Crystal; Symmetry; Case; Theory; Remark; Result
LuWN3; P2_1/m; tungsten-on-nitrogen antisite defect; ML-HSE06; further charges may be stable; transition level ε(+/0) measured from the VBM 2.27 eV
LiI (100) [Fm-3m]/Ca2AsI (10-14) [R-3m] interface; -; -; ML-r²SCAN+rVV10 with HSE06 band edges; -; valence band lineup (LiI measured from Ca2AsI) -1.78 eV
Mg18ZrIr3Pd18Rh2; C2/m; -; ML-r²SCAN; -; estimated energy gap 0.00 eV
amorphous 35.1Ta2O5·52.7SiO2·12.2TiO2; -; -; ML-r²SCAN; a learned potential made the glass; estimated electronic band gap taking tail states into account 3.62 eV
Ba3HfZr2O9; P-4; hafnium-site niobium; ML-r²SCAN with HSE06 band edges; further charges may be stable; acceptor ionization energy (0/-) 4.22 eV
CdV3O9; C2/c; -; ML-HSE06; -; electronic dielectric constant 3.90
Sb(0001) on BaO-ended BaZrO3(001) (cubic perovskite structure); -; -; ML-r²SCAN+rVV10 with HSE06 band edges; -; Schottky barrier height for electrons 3.09 eV
MgSnP2; I-42d; vacancy on the phosphorus sublattice; ML-DD-RSH-CAM; further charges may be stable; transition level ε(+/0) measured from the VBM 1.00 eV
amorphous 74Ga2O3·14La2O3·12Ta2O5; -; -; ML-HSE06; a learned potential made the glass; estimated electronic band gap taking tail states into account 4.59 eV
CsLi3MnCd3Br12; R-3; (0001) surface; ML-r²SCAN+U+rVV10; -; ionization energy 6.30 eV
Ag3AsS4 (010) [Pmn2_1] deposited on SrTiO3 (100) [Pm-3m]; -; -; ML-r²SCAN+rVV10; this method failed a lab check; work of separation per unit area 0.58 J/m2
Fe2CoGaAs; P-6m2; neutral vacancy on the arsenic sublattice, As-rich conditions; ML-r²SCAN; -; defect formation enthalpy ΔH_f 2.15 eV